{"compound": "monolayer ZrNCl on Pt(110)", "method": "ML-r²SCAN+rVV10 with HSE06 band edges", "remark": "this method failed a lab check", "Schottky barrier to the conduction band [eV]": 0.20}
{"compound": "Na4NbI3O8F8", "space_group": "P21/c", "method": "ML-r2SCAN", "effective mass of holes [m0]": 14.2}
{"compound": "bilayer of PtI4", "method": "ML-r²SCAN+rVV10", "remark": "this method failed a lab check", "W_sep [J/m²]": 0.267}
{"compound": "cesium barium nickel fluoride (Cs4BaNi3F12)", "space_group": "R-3m", "method": "ML-r²SCAN+U", "shear elastic modulus [GPa]": 21.0}